Approximate values from a learned model for known or invented materials (not simulated directly).

[ML-r2SCAN+rVV10 with HSE06 band edges] Ir(001) on Al2SiO5(101) (andalusite structure): electron barrier = 3.41 eV
[ML-r2SCAN+rVV10 with HSE06 band edges] CuZn(110) bonded to sinoite-type Si2N2O(110): electron barrier = 4.17 eV